At the ML-r²SCAN level, Mn3O16Si4Sr5 (P-1, No. 2) shows a predicted minimum direct energy gap of 2.6 eV.
According to ML-r²SCAN, Ba3CaNi4N4 (barium calcium nickel nitride) (Pnma, No. 62) has an ε″ (interband, 2 eV) of 6.2.
At the ML-r²SCAN level, Ca2In6Ir2Mg3SrZn2 (C2/m, No. 12) shows an average interband ε₂ between 800 and 2500 nm of 36.
According to ML-r2SCAN+rVV10, EuCd3I8 (R-3m) has a cohesive energy of 2.5 eV atom⁻¹.